ML estimates for real and hypothetical materials

We ran ML-r2SCAN+D4 on Sn11Te6As4 (No. 74) and found that its estimated VBM–CBM gap is 0.00 eV.
When Zr2InGa (P4/mmm) is calculated with ML-r²SCAN, the estimated VBM–CBM gap is 0.00 eV.
We ran ML-GGA-PBEsol on ScZrO2 (No. 166) and found that its estimated VBM–CBM gap is 0.00 eV.
We ran ML-r2SCAN+U+rVV10 on NiZr2O5 (Cmmm) and found that its estimated VBM–CBM gap is 2.83 eV.
When AgGaGeTe4 (No. 82) is calculated with ML-r2SCAN+rVV10, the estimated VBM–CBM gap is 0.75 eV.
We ran ML-r2SCAN+U+rVV10 on Mn4Cr6O25 (Pmc21) and found that its estimated VBM–CBM gap is 1.18 eV.
When HfCu4Ag4Sn3Se12 (No. 6) is calculated with ML-r²SCAN, the estimated VBM–CBM gap is 0.03 eV.
When Ca2MnTaO6 (P-1) is calculated with ML-r2SCAN+U, the estimated VBM–CBM gap is 1.21 eV.